Neural-network predictions (not first-principles results)

## cubic MgAl$_{2}$O$_{4}$(110)/trigonal BaMg$_{2}$Bi$_{2}$(10$\bar{1}$1)
ML-r2SCAN+rVV10 with HSE06 band edges results
conduction offset (film less substrate): 1.80 eV

## R-3m NaYS2(0001) on P-4m2 InGaSb2(100) [zincblende (110)]
ML-r2SCAN+rVV10 with HSE06 band edges results
conduction offset (film less substrate): 2.44 eV

## tetragonal Cu$_{2}$ZnGeTe$_{4}$(001)/tetragonal KN$_{3}$(001)
ML-r2SCAN+rVV10 with HSE06 band edges results
conduction offset (film less substrate): -2.90 eV

## Pnma TaVO5(100) on F-43m InSb(110)
ML-r2SCAN+rVV10 with HSE06 band edges results
conduction offset (film less substrate): -0.17 eV

## hexagonal ZnO(10$\bar{1}$0)/rhombohedral NaYS$_{2}$(10$\bar{1}$4)
ML-r2SCAN+rVV10 with HSE06 band edges results
conduction offset (film less substrate): -1.46 eV

## cubic ZnRh$_{2}$O$_{4}$(111)/trigonal MgI$_{2}$(0001)
ML-r2SCAN+rVV10 with HSE06 band edges results
conduction offset (film less substrate): 0.67 eV

## Pmn21 Ag3PS4(010) on P63/mmc GaSe(0001)
ML-r2SCAN+rVV10 with HSE06 band edges results
conduction offset (film less substrate): -0.06 eV

## orthorhombic GdAlO$_{3}$(100)/cubic Ag$_{3}$PO$_{4}$(100)
ML-r2SCAN+rVV10 with HSE06 band edges results
remark: 4f levels left out
conduction offset (film less substrate): 4.34 eV

## orthorhombic InBr(111)/cubic GaAs(111)A, lattice match 2
ML-r2SCAN+rVV10 with HSE06 band edges results
conduction offset (film less substrate): -0.10 eV

## orthorhombic PdF$_{4}$(010)/hexagonal GaN(10$\bar{1}$0)
ML-r2SCAN+rVV10 with HSE06 band edges results
conduction offset (film less substrate): -1.33 eV

## orthorhombic Ca$_{3}$VN$_{3}$(010)/orthorhombic Ca$_{2}$Si(100), lattice match 2
ML-r2SCAN+rVV10 with HSE06 band edges results
conduction offset (film less substrate): 0.01 eV

## trigonal CaMg$_{2}$Sb$_{2}$(0001)/trigonal SrZn$_{2}$P$_{2}$(0001)
ML-r2SCAN+rVV10 with HSE06 band edges results
conduction offset (film less substrate): 0.00 eV

## Pm-3m CsAu(110) on Fm-3m PbSe(100)
ML-r2SCAN+rVV10 with HSE06 band edges results
conduction offset (film less substrate): 0.39 eV

## cubic GaSb(110)/cubic SnF$_{3}$(100)
ML-r2SCAN+rVV10 with HSE06 band edges results
conduction offset (film less substrate): -0.24 eV

## Cm B4C(010) on Fm-3m SrSe(100)
ML-r2SCAN+rVV10 with HSE06 band edges results
conduction offset (film less substrate): 1.29 eV

## tetragonal ZnAl$_{2}$Te$_{4}$(100)/rhombohedral NaN$_{3}$(01$\bar{1}$2)
ML-r2SCAN+rVV10 with HSE06 band edges results
conduction offset (film less substrate): -3.08 eV

## Pbcm CaNb2O4(100) on Fd-3m La2Zr2O7(110)
ML-r2SCAN+rVV10 with HSE06 band edges results
conduction offset (film less substrate): 0.06 eV

## monoclinic HfZrO$_{4}$(001) [ferroelectric hafnia (100)]/cubic CsPbF$_{3}$(100)
ML-r2SCAN+rVV10 with HSE06 band edges results
conduction offset (film less substrate): 0.84 eV

## orthorhombic ScAlN₂ (010) [wurtzite (10-10)]/orthorhombic Ag₂BaSnSe₄ (001) interface
ML-r2SCAN+rVV10 with HSE06 band edges results
conduction offset (film less substrate): 2.00 eV

## cubic HfO$_{2}$(110)/hexagonal CdSe(11$\bar{2}$0)
ML-r2SCAN+rVV10 with HSE06 band edges results
conduction offset (film less substrate): 2.28 eV

## orthorhombic SnS(100)/cubic BaZrO$_{3}$(110), lattice match 2
ML-r2SCAN+rVV10 with HSE06 band edges results
conduction offset (film less substrate): -0.56 eV

## rhombohedral Bi$_{2}$Te$_{3}$(0001)/orthorhombic GeF$_{2}$(011)
ML-r2SCAN+rVV10 with HSE06 band edges results
conduction offset (film less substrate): -3.07 eV

## Fm-3m TbN(100) on Fd-3m ZnGa2O4(100)
ML-r2SCAN+rVV10 with HSE06 band edges results
remark: 4f levels left out
conduction offset (film less substrate): -0.53 eV

## tetragonal WO$_{3}$(001)/orthorhombic Ca$_{2}$Ge(001)
ML-r2SCAN+rVV10 with HSE06 band edges results
conduction offset (film less substrate): -1.49 eV

## cubic Ho$_{2}$O$_{3}$(110)/hexagonal Ca$_{5}$P$_{3}$O$_{12}$F(10$\bar{1}$1)
ML-r2SCAN+rVV10 with HSE06 band edges results
remark: 4f levels left out
conduction offset (film less substrate): -0.89 eV

## cubic Lu$_{2}$O$_{3}$(100)/orthorhombic Sb$_{2}$Se$_{3}$(100)
ML-r2SCAN+rVV10 with HSE06 band edges results
conduction offset (film less substrate): 2.18 eV

## Pnma CaTiO3(010) on R-3 YI3(0001)
ML-r2SCAN+rVV10 with HSE06 band edges results
conduction offset (film less substrate): 0.61 eV

## Fm-3m BaO(100) on P21/m Zn3Mo2O9(10-2)
ML-r2SCAN+rVV10 with HSE06 band edges results
conduction offset (film less substrate): 0.32 eV

## Pnma Sr2Sn(100) on I4122 CdAs2(110)
ML-r2SCAN+rVV10 with HSE06 band edges results
conduction offset (film less substrate): 0.36 eV

## Fm-3m BaO(100) on R-3m NaInSe2(10-14)
ML-r2SCAN+rVV10 with HSE06 band edges results
conduction offset (film less substrate): 1.16 eV

## cubic ThO$_{2}$(111)/cubic GaAs(100), lattice match 2
ML-r2SCAN+rVV10 with HSE06 band edges results
conduction offset (film less substrate): 1.31 eV

## monoclinic GdNbO$_{4}$(110)/cubic Bi$_{2}$Sn$_{2}$O$_{7}$(110)
ML-r2SCAN+rVV10 with HSE06 band edges results
remark: 4f levels left out
conduction offset (film less substrate): 1.58 eV